ML-r²SCAN predicts that V_{O}^0 in Ni3Cu3P4O16 (Pbam) (μ_O at the O-rich limit) has an E_f of 3.68 eV. ML-r²SCAN predicts that AlAgGe2O6 (C2/c) (remark: without LO-TO splitting) has an ω_max(Γ) of 973 cm-1. ML-r2SCAN+rVV10 gives C14H17As3O3 (P-1) an estimated electronic band gap of 3.45 eV. ML-r2SCAN+rVV10 gives two-layer FeAsS3 (remark: this method failed a lab check) an energy per unit area required to separate the layers of 0.290 J/m². ML-r2SCAN+rVV10 predicts that Y2SiAt2 (R-3m) has a shear modulus of 16.7 GPa. ML-r2SCAN+rVV10 predicts that the (01-1) surface of PdTl2Te4Se6N2 (P-1) has an ionisation energy of 5.03 eV. ML-r2SCAN with HSE06 band edges predicts that a vanadium atom occupying a Sn lattice site in titanium tin oxide TiSn7O16 (Immm) (in the growth limit that most favours this defect) (remark: further charges may be stable) has an E_form (EF at midgap) of 0.15 eV. ML-r2SCAN+rVV10 gives melt-quenched amorphous HfYTaON (20.2 at.% Hf, 11.9 at.% Y, 4 at.% Ta, 55.6 at.% O and 8.3 at.% N) (remark: a learned potential made the glass) a density ρ of 8.10 g/cm3. ML-HSEsol gives the lithium cadmium gallium arsenide LiCdGa3As4 (P-42m) an estimated electronic band gap of 0.85 eV. ML-r²SCAN predicts that the (210) surface of intermetallic SrHg (Pm-3m) has an E_surf of 0.62 J/m². ML-r²SCAN predicts that AuPaCaRb2O4 (P21) has an effective mass (holes) of 1.82 mₑ. ML-r²SCAN predicts that a-Ni-Ca (27 at.% Ca, balance Ni) (remark: a learned potential made the glass) has a density ρ of 5.66 g/cm3. ML-r²SCAN predicts that the (11-1) surface of iron niobium oxide FeNbO4 (P2/c) has an ionisation energy of 6.93 eV. ML-r2SCAN+rVV10 predicts that melt-quenched amorphous zinc silicon gallium oxide (Zn0.69Si0.17Ga0.14O1.24) (remark: a learned potential made the glass) has an E_form of -1.95 eV atom⁻¹. ML-RPBE predicts that the (111) surface of MnCPt2 (P4/mmm) has a DFT-RPBE CO adsorption energy of -1.16 eV. ML-r2SCAN with HSE06 band edges gives Cl on S's site in Cu2CdSnS4 (I-42m) (remark: further charges may be stable) an ε(0/−1) − Ev of 1.05 eV. ML-r²SCAN gives the thallium rhodium fluoride TlRhF4 (C2/c) (remark: without LO-TO splitting) an ω_max(Γ) of 543 cm-1. ML-RPBE gives the (100) surface of Sn4CdNb6Hf4C8 (P2/m) a RPBE adsorption energy of O of 0.67 eV. ML-r2SCAN+U gives the magnesium indium rhodium oxide MgInRhO4 (P4122) a shear modulus of 57 GPa. ML-r²SCAN predicts that intermetallic ScAu7Zn5 (Fmmm) has an enthalpy of formation of -0.33 eV atom⁻¹. ML-HSE06+SOC predicts that In0.5Ga0.5As/Al0.375Ga0.625P0.9375Sb0.0625 on Ge(110) (remark: this method failed a lab check) has a conduction band lineup (second layer measured from the first layer) of 0.43 eV. ML-r²SCAN predicts that the a-SiO2/a-HfO2 interface with Ba–Tl oxide interlayer (cation ratio 50:50, total cation dose 3.6×10¹⁴ cm⁻²) (remark: a learned potential made the glass; this method failed a lab check; the HfO2 is largely crystalline) has a threshold voltage shift ΔVth of -1.284 V. ML-r2SCAN+rVV10 predicts that the (201) surface of Gd3PSN4 (P4/mbm) has an ionisation energy of 4.20 eV. ML-r²SCAN gives the (001) surface of Y2Si2Ni (I4/m) a work function Φ of 3.09 eV. ML-r²SCAN predicts that Na4Al5CrSe9 (Pnma) (remark: without LO-TO splitting) has an ω_max(Γ) of 436 cm-1. ML-r2SCAN+rVV10 predicts that Bi3In3MgCa4Te8 (R3) (at a temperature of 300 K) has a kL (no isotope scattering) of 0.72 W m⁻¹ K⁻¹. ML-r2SCAN with HSE06's shift gives amorphous Si64La30Zn6 oxide (remark: a learned potential made the glass; this method failed a lab check) an estimated optical band gap Eg from the Tauc plot of 6.44 eV. ML-HSE06 gives V_{Pt} in sperrylite (PtAs2) (remark: further charges may be stable) an ε(0/−1) − Ev of 0.24 eV. ML-r²SCAN predicts that the (411) surface of intermetallic Cu4MgCr3 (I4/mcm) has an E_surf of 1.65 J/m². an ML model of the study of a defect (r2SCAN, against HSE06's band edges) gives Bi on Ge's site in Ag2GeS3 (Cmc21) (remark: further charges may be stable) a mid-gap defect formation energy in the most favourable chemical-potential limit of 1.14 eV. ML-r²SCAN gives the (10-14) surface of uranium hafnium boride UHf4B5 (R-3m) a work function Φ of 3.53 eV. an ML model of the study of adsorption in HSE06 (starting from r2SCAN's structures) predicts that the (11-20) surface of yttrium scandium sulfide Y5Sc3S8 (R-3m) has a HSE06-calculated oxygen adsorption energy ΔE_O of -1.37 eV.